Compound, Symmetry, Theory, Result
Ba4As3, Pbam, ML-r2SCAN+rVV10 shifted to the HSE06 gap, birefringence at a wavelength of 589 nm 0.23
InAgBi₃Pt₃Se₁₄, C2/m, ML-r2SCAN+rVV10, vibrational Helmholtz free energy at 600 K -201 meV atom⁻¹
In2AgSn2AsSe2S12, P4/m, ML-r2SCAN and r2SCAN+rVV10, real part of the refractive index 2.5
GaMgPt₂In₂, P3̄m1, ML-r2SCAN meta-GGA, C12 109 GPa
Ca4Mn3SbO12, P-1, ML-r2SCAN+U, DOS at the Fermi level (SOC included) 0.08 per eV per atom
Ba₄LiAuO₆, Cmcm, ML-r2SCAN meta-GGA, valence-band Fröhlich constant 4
TlHC₄O₄F₂, Pbcm, ML-r2SCAN+rVV10, c-axis electron effective mass 2.7 m0
Fe₃Pd₄Ge₄, Immm, ML-r2SCAN meta-GGA, ratio of bulk to shear moduli (K/G) 3.7
Sr₃Al₃Zn₂, Pnnm, ML-r2SCAN meta-GGA, first (lowest) plasmon energy 11 eV
LaMgTi, Pnma, ML-r2SCAN meta-GGA, absorptive part of the interband relative permittivity at 0.75 eV 59
Be₂V₂O₇, P1̄, ML-r2SCAN meta-GGA, vibrational Helmholtz free energy at 1000 K -131 meV atom⁻¹
ErCu₂Si₂, I4/mmm, ML-r2SCAN meta-GGA, E_coh per atom 4.9 eV/atom